Estimates, from a fitted model

# ML-estimated melting point [kelvin]; ML-estimated average atomic volume [Å³]; ML-estimated highest phonon frequency [THz]; ML-estimated Debye characteristic temperature [kelvin]; ML-estimated enthalpy of formation ΔH_f [eV/atom]
RbSn2I9 | 498, 44.5, 5.65, 96.7, -0.61
Ta2As | 2290, 16.88, 8.10, 305, -0.46
Pb0.81Co0.19F2 | 1014, 15.44, 13.4, 237, -2.4
Yb3GaCoRu3Se13 | 1263, 21.8, 8.41, 213, -0.9
Sc2Se3 | 1813, 23.9, 8.52, 297, -1.9
F2 | 78.0, 15.15, 33.2, 157, -0.22
LuBr3 | 1227, 33.2, 6.25, 136, -2.1
TlSiCl5 | 409, 29.4, 15.9, 146, -1.4
Cs9FeBi3Br21 | 781, 38.9, 5.78, 116, -1.5
Sn2F | 636, 22.5, 6.57, 193, -1.1
GaH2 | 309, 13.84, 67.7, 255, 0.05
GdSn | 1763, 27.8, 4.52, 229, -0.8
Sm26In9Ir8 (#127) | 1277, 26.9, 4.96, 194, -0.63
SeI4 | 382, 40.2, 6.61, 103, 0.03
Na3FeBr6 | 682, 28.6, 7.26, 163, -1.4
Sb2TeOI2 | 661, 31.1, 14.7, 136, -0.57
CaTiNiO4 | 1978, 11.33, 23.2, 551, -2.8
AlTe | 1198, 29.4, 12.2, 199, -0.52
TeCl2 | 481, 29.7, 9.41, 148, -0.51
RhBr3 | 730, 25.5, 7.40, 164, -0.59
Sm2Ge2O7 | 1765, 13.20, 25.9, 439, -2.9
Ru3Pt7 (#38) | 1931, 14.61, 6.16, 336, 0.02
CePt6 | 2082, 17.68, 6.76, 258, -0.56
Tl2Sn(PS3)2 | 817, 25.1, 17.1, 168, -0.42
Al2Ni3S2 | 1223, 13.86, 12.8, 370, -0.68
Ni2CoC | 1310, 9.61, 20.4, 401, 0.04
In2Pb3O6 | 1300, 15.94, 16.9, 236, -1.4
Rb1.89Cs0.11TeBr6 | 971, 35.0, 6.08, 130, -1.2
V7Dy2Au2Ir | 1665, 16.55, 9.88, 296, -0.30
Ba12ZnSe2S11 | 1843, 31.3, 7.57, 230, -2.3
CrTl(BiS3)2 | 1099, 23.3, 11.0, 199, -0.48